Rough figures, taken from calculations and perturbed at random

monoclinic HfO2 in P21/c, Nb on Hf's site next to interstitial N by approximate HSE (remark: Nb_Hf–N_i can rearrange into a lower defect; N_i can rearrange into a lower defect) → complex binding energy (neutral defects, positive if bound) 1.83 eV